Read every value below as a machine-learned estimate of what the stated method would give, not as a calculation or measurement. Some random noise has been added.

At the ML-r²SCAN level, the best-site segregation energy (interface minus semiconductor interior) for substitutional Ga at the Ge(110) face beneath a layer of V3Si (A15) (remark: an idealized interface) is -0.37 eV.
Based on ML-r²SCAN, the minimum segregation energy (interface minus semiconductor interior, at the most favourable site) for Pt at an interstitial site at the YGa2/Si(111) interface (remark: an idealized interface) is estimated at -2.4 eV.
Based on ML-r²SCAN, the solute segregation energy (energy with the dopant at its preferred interface site less that with it in the semiconductor) for Te on a host lattice site where ZrB12 (relaxed from COD 8100741) meets Si(110) (remark: an idealized interface) is estimated at -0.7 eV.
Turning to the S interstitial where amorphous SiO1.22N0.52 meets Si(001) (remark: an idealized interface; a learned potential made the glass), the ML-r²SCAN best-site segregation energy amounts to about -1.8 eV.
We report the ML-r²SCAN solute segregation energy (energy with the dopant at its preferred interface site less that with it in the semiconductor) for the amorphous Al0.7Ca0.3O1.35/SiGe3(001) heterointerface hosting an extra Cl atom between lattice sites (remark: an idealized interface; a learned potential made the glass) as -2.8 eV.
For an interstitial Sc atom located at the Si(111)/LaB6 boundary (remark: an idealized interface), the bulk-to-interface transfer energy (dopant energy at the best interface site minus that in the semiconductor) expected from ML-r²SCAN is -1.77 eV.
For the segregation energy (dopant energy at the best interface site minus that inside the semiconductor) of interstitial Hf in the interfacial region of amorphous In0.8Nb0.2O1.7/Si(001) (remark: an idealized interface; a learned potential made the glass), ML-r²SCAN yields -6.4 eV.
The segregation energy per atom (most stable interface position minus a position inside the semiconductor) for Mg substituting for Si at the interface that SiGe(110) forms with Li (remark: an idealized interface), according to ML-r²SCAN, is -1.3 eV.
